Calculated results with some random noise added

Formula & Space group & Case & Functional & Remark & Result \\
\hline
4H-SiC & - & substitutional Al on the Si sublattice next to an extra, interstitial F atom & approximate HSE06 & - & thermodynamic charge transition level (0/-2) from the valence band 1.6 eV \\
monoclinic HfO2 & P21/c & S substituting for O & approximate HSE06 & - & transition level for +4/+2 relative to the VBM 1.36 eV \\
HfZrO4 & Pc & V_O vacancy, an ordered alloy & approximate HSE06 & - & thermodynamic charge transition level (-1/-2) from the valence band 5.43 eV \\
corundum (Al2O3) & - & first-neighbour pair formed by substitutional Mg on the Al site and one C atom in place of a host O atom & approximate HSE06 & the host may rearrange around C_O–Mg_Al(+3) & transition level above valence band (+3/+2) 1.92 eV \\
wurtzite GaN & - & Li_Ga-Sc_Ga complex & approximate HSE06 & - & ε(0/-1) above the valence band maximum 1.16 eV \\